{"compound": "Zn3O2Cl2", "space_group": "P2_1/c", "method": "ML-r2SCAN meta-GGA", "electron polaron effective mass [m_0]": 0.43}
{"compound": "Al3In2S5", "space_group": "C2", "method": "ML-r²SCAN+rVV10 and r²SCAN", "electron polaron effective mass [m_0]": 1.15}
{"compound": "BaGa2SnN4", "space_group": "I-42m", "method": "ML-r2SCAN meta-GGA", "electron polaron effective mass [m_0]": 0.196}
{"compound": "KGd3Sc4Cu2S12", "space_group": "C2", "method": "ML-r2SCAN meta-GGA", "electron polaron effective mass [m_0]": 1.46}
{"compound": "MgPtTeO6", "space_group": "P-31c", "method": "ML-r2SCAN meta-GGA", "electron polaron effective mass [m_0]": 2.38}
{"compound": "ZnGa2Te2Se2", "space_group": "P1", "method": "ML-r²SCAN+rVV10 and r²SCAN", "electron polaron effective mass [m_0]": 0.204}
{"compound": "SrGa6PbO11", "space_group": "Pnma", "method": "ML-r2SCAN meta-GGA", "electron polaron effective mass [m_0]": 1.04}
{"compound": "BeZnS2", "space_group": "P-31m", "method": "ML-r2SCAN meta-GGA", "electron polaron effective mass [m_0]": 0.54}
{"compound": "Sr2SeS", "space_group": "P-4m2", "method": "ML-r2SCAN meta-GGA", "electron polaron effective mass [m_0]": 0.67}
{"compound": "SbSeCl", "space_group": "Pnma", "method": "ML-r²SCAN+rVV10 and r²SCAN", "electron polaron effective mass [m_0]": 0.66}
{"compound": "Cs3CrTe5AsS", "space_group": "P-31m", "method": "ML-r²SCAN+rVV10 and r²SCAN", "electron polaron effective mass [m_0]": 0.88}
{"compound": "Mg4AsPO9", "space_group": "P2_1", "method": "ML-r2SCAN meta-GGA", "electron polaron effective mass [m_0]": 0.83}
{"compound": "KLiLaTaO5", "space_group": "P4/nmm", "method": "ML-r2SCAN meta-GGA", "electron polaron effective mass [m_0]": 2.27}
{"compound": "SrGe(BO3)2", "space_group": "P2_1", "method": "ML-r2SCAN meta-GGA", "electron polaron effective mass [m_0]": 1.04}
{"compound": "Cs3AlGe2O7", "space_group": "C2/c", "method": "ML-r2SCAN meta-GGA", "electron polaron effective mass [m_0]": 0.91}
{"compound": "Na2GeSe3", "space_group": "P-1", "method": "ML-r²SCAN+rVV10 and r²SCAN", "electron polaron effective mass [m_0]": 1.08}
{"compound": "Zn3Ga5Cu2N5O5", "space_group": "C2/c", "method": "ML-r2SCAN meta-GGA", "electron polaron effective mass [m_0]": 0.42}
{"compound": "K2GeSeS2", "space_group": "C2/m", "method": "ML-r²SCAN+rVV10 and r²SCAN", "electron polaron effective mass [m_0]": 1.49}
{"compound": "SeZr3O8", "space_group": "P-1", "method": "ML-r2SCAN meta-GGA", "electron polaron effective mass [m_0]": 4.8}
{"compound": "Na2RhTeO6", "space_group": "R3", "method": "ML-r2SCAN meta-GGA", "electron polaron effective mass [m_0]": 5.7}
{"compound": "P4SeN6", "space_group": "Pnnm", "method": "ML-r2SCAN meta-GGA", "electron polaron effective mass [m_0]": 1.58}
{"compound": "Sr8Ta13AuO41", "space_group": "P222_1", "method": "ML-r2SCAN meta-GGA", "electron polaron effective mass [m_0]": 2.33}
{"compound": "NaCa2ClO6", "space_group": "P2_1/c", "method": "ML-r2SCAN meta-GGA", "electron polaron effective mass [m_0]": 1.82}
{"compound": "AgCrZrS4", "space_group": "Imma", "method": "ML-r2SCAN meta-GGA", "electron polaron effective mass [m_0]": 0.53}